Values estimated by a neural network for materials that may not exist (not calculations)

NbZr on amorphous Al2O3 with 7 O/nm² between them | ML-r²SCAN (remark: a learned potential made the glass) | work per unit area to separate the interface without relaxation: 2.47 J/m2
Cr₃Zr gate on a-ZrO₂ | ML-r²SCAN (remark: a learned potential made the glass) | work per unit area to separate the interface without relaxation: 3.63 J/m2
crystalline W3ZrC4 on amorphous Al2O3 | ML-r²SCAN (remark: a learned potential made the glass) | work per unit area to separate the interface without relaxation: 1.31 J/m2
crystalline Zr₃VN₄ gate on a-Al₂O₃, with 7 O/nm² at the interface | ML-r²SCAN (remark: a learned potential made the glass) | work per unit area to separate the interface without relaxation: 3.99 J/m2